1L Sb2Te3 in contact with TaN(100)
functional: ML-r2SCAN+rVV10 with HSE06 band edges
remark: this method failed a lab check
Ec − EF at the interface: -0.4 eV

1L α-In2Se3 (octahedral In down) in contact with ZrN(100)
functional: ML-r2SCAN+rVV10 with HSE06 band edges
remark: this method failed a lab check
Ec − EF at the interface: -0.5 eV